# Predictions of a model fitted to DFT for real and hypothetical materials

ML-HSE06 + spin-orbit coupling gives the interface of AlAs1−xPx (x = 0.25) with CdS, (001) orientation, at the in-plane lattice constant of GaP0.75Sb0.25 (remark: this method failed a lab check) an electron barrier from the first layer into the second of -0.8 eV.
ML-HSE06 + spin-orbit coupling gives the interface of HgxCd1−xS (x = 0.5) with CdS1−xSex (x = 0.5625), (001) orientation, at the in-plane lattice constant of Zn0.375Cd0.625S (remark: this method failed a lab check) an electron barrier from the first layer into the second of 0.5 eV.
ML-HSE06 + spin-orbit coupling gives the interface of InxAl1−xAs (x = 0.25) with In0.375Al0.625As0.9375Sb0.0625, (001) orientation, at the in-plane lattice constant of AlAs0.875Sb0.125 (remark: this method failed a lab check) an electron barrier from the first layer into the second of -0.1 eV.
ML-HSE06 + spin-orbit coupling predicts that the interface of GaAs1−xSbx (x = 0.8125) with AlAs1−xSbx (x = 0.125), (001) orientation, at the in-plane lattice constant of In0.875Al0.125P (remark: this method failed a lab check) has an electron barrier from the first layer into the second of -0.2 eV.
ML-HSE06 + spin-orbit coupling predicts that the interface of Ge with In0.0625Al0.0625Ga0.875P, (001) orientation, at the in-plane lattice constant of GaAs (remark: this method failed a lab check) has an electron barrier from the first layer into the second of 0.0 eV.
ML-HSE06 + spin-orbit coupling gives the interface of AlxGa1−xSb (x = 0.625) with AlAs1−xSbx (x = 0.4375), (001) orientation, at the in-plane lattice constant of GaSb (remark: this method failed a lab check) an electron barrier from the first layer into the second of -0.4 eV.
ML-HSE06 + spin-orbit coupling predicts that In0.75Al0.1875Ga0.0625As/AlAs0.3125Sb0.6875 on InAs(110) (remark: this method failed a lab check) has an electron barrier from the first layer into the second of 1.1 eV.
ML-HSE06 + spin-orbit coupling gives In0.375Ga0.625As0.0625Sb0.9375/In0.625Al0.375As on In0.125Al0.875Sb(001) (remark: this method failed a lab check) an electron barrier from the first layer into the second of -0.2 eV.
ML-HSE06 + spin-orbit coupling predicts that In0.25Ga0.75P/Zn0.6875Cd0.3125S0.125Se0.875 on GaAs(001) (remark: this method failed a lab check) has an electron barrier from the first layer into the second of -0.4 eV.
ML-HSE06 + spin-orbit coupling predicts that the interface of Al0.3125Ga0.6875As0.5P0.5 with In0.5Al0.5As0.0625P0.9375, (001) orientation, at the in-plane lattice constant of GaAs0.6875Sb0.3125 (remark: this method failed a lab check) has an electron barrier from the first layer into the second of 0.0 eV.
ML-HSE06 + spin-orbit coupling predicts that the interface of Al0.5Ga0.5As0.875P0.125 with In0.625Al0.125Ga0.25As, (001) orientation, at the in-plane lattice constant of AlP0.3125Sb0.6875 (remark: this method failed a lab check) has an electron barrier from the first layer into the second of -0.6 eV.
ML-HSE06 + spin-orbit coupling predicts that Ge0.875Sn0.125/Si0.46875Ge0.4375Sn0.09375 on GaAs(110) (remark: this method failed a lab check) has an electron barrier from the first layer into the second of 0.1 eV.
ML-HSE06 + spin-orbit coupling gives the interface of GaAs with Al0.3125Ga0.6875As0.75Sb0.25, (001) orientation, at the in-plane lattice constant of GaAs (remark: this method failed a lab check) an electron barrier from the first layer into the second of 0.3 eV.
ML-HSE06 + spin-orbit coupling gives the interface of In0.3125Ga0.6875P0.25Sb0.75 with AlxGa1−xAs (x = 0.375), (001) orientation, at the in-plane lattice constant of GaAs (remark: this method failed a lab check) an electron barrier from the first layer into the second of 0.3 eV.
ML-HSE06 + spin-orbit coupling gives the interface of GaSb with In0.125Ga0.875As0.3125Sb0.6875, (110) orientation, at the in-plane lattice constant of GaSb (remark: this method failed a lab check) an electron barrier from the first layer into the second of -0.5 eV.
ML-HSE06 + spin-orbit coupling gives the interface of InxGa1−xAs (x = 0.5) with GaAs, (001) orientation, at the in-plane lattice constant of InP (remark: this method failed a lab check) an electron barrier from the first layer into the second of 0.2 eV.